Crystal; Space group; Case; Functional; Remark; Result
Ag₉Al₃Rb₄Te₁₃As₂; Pnma; -; ML-r2SCAN+rVV10, without spin-orbit coupling, over all directions; -; average electron effective mass 0.63 mₑ
Ga₈Cd₁₅PbAg₈S₃₂; P1; (100) surface; ML-r2SCAN; -; γ_surf 0.41 J m-2
Nb₅Te₄ (100)/cubic GeTe (100) junction; -; -; ML-r2SCAN+rVV10; this method failed a lab check; ideal work of separation 0.27 J m-2
Ga₅Rh₃Tb₂; C2/c; (121̄) surface; ML-r2SCAN; -; work function 3.94 eV
MoPOF₇; P1; -; ML-r2SCAN+rVV10; -; bulk modulus 18.7 GPa
NdZn (110)/Cu₂ZnSiTe₄ (001) junction; -; -; ML-r2SCAN+rVV10; this method failed a lab check; ideal work of separation 1.66 J m-2
In₀.₃₁₂₅Al₀.₃₇₅Ga₀.₃₁₂₅As/InGaAs (31.25% In) heterostructure, (110) orientation, at the in-plane lattice constant of GaAs; -; -; ML-HSE06 + SOC; this method failed a lab check; CBO (In₀.₃₁₂₅Ga₀.₆₈₇₅As relative to In₀.₃₁₂₅Al₀.₃₇₅Ga₀.₃₁₂₅As) -0.33 eV
BaTm2ZnO5; Pnma; at 300 K; ML-r2SCAN; -; κL (isotopically pure) 4.1 W m-1 K-1